{"compound": "InP", "space_group": "P63mc", "system": "Zr on In's site", "method": "ML-HSE06", "remark": "further charges may be stable", "donor level (0/+) above Ev [eV]": 1.37}
{"compound": "zinc aluminate (ZnAl2O4)", "space_group": "Fd-3m", "system": "Cl replacing O (ClO)", "method": "ML-r2SCAN with HSE06 band edges", "remark": "further charges may be stable", "donor level (0/+) above Ev [eV]": 5.83}